Machine-learning estimates, not calculations

When Mg occupying one Si site immediately neighbouring a single B atom replacing C in 4H-SiC is calculated with estimated HSE06, the binding energy of the +2 complex is 1.53 eV.
We ran estimated HSE06 on Ba replacing a Hf atom paired with C on the Hf site in monoclinic HfO2 (remark: shallow levels aren't counted) and found that its transition level above valence band (-4/-6) is 5.55 eV.